crystal	theory	remark	energy of formation from the elements [eV per atom]
non-crystalline zirconium-boron-carbon-hydrogen (21 at.% Zr, 28 at.% B, 46 at.% C and 5 at.% H, 2.664 g/cm3)	ML-r2SCAN+rVV10	a learned potential made the glass	-0.05
non-crystalline germanium-tellurium-sulfur (14 at.% Ge, 77 at.% Te and 9 at.% S)	ML-r2SCAN+rVV10	a learned potential made the glass	0.06
non-crystalline Ge30.8Mg3.8O65.4	ML-r2SCAN+rVV10	a learned potential made the glass	-1.81
non-crystalline SiC:H (19 at.% Si, 55 at.% C and 26 at.% H, 1.795 g/cm3)	ML-r2SCAN+rVV10	a learned potential made the glass	0.30
non-crystalline Ga13.3Si11.8Mg7.6Sn5.3O61.9	ML-r2SCAN+rVV10	a learned potential made the glass	-2.43
non-crystalline In18.3Ga10.3Sn9.5O61.9	ML-r2SCAN+rVV10	a learned potential made the glass	-1.83
non-crystalline gallium-phosphorus-tellurium (12 at.% Ga, 19 at.% P and 69 at.% Te)	ML-r2SCAN+rVV10	a learned potential made the glass	0.02
non-crystalline Ti19Si14.3O66.7	ML-r2SCAN+rVV10	a learned potential made the glass	-3.12